Estimated by a model fitted to DFT

compound	symmetry	system	functional	migration barrier [eV]
4H-SiC	#186	C-vacancy-assisted migration of C-site La, q=+1	ML-estimated r2SCAN	5.71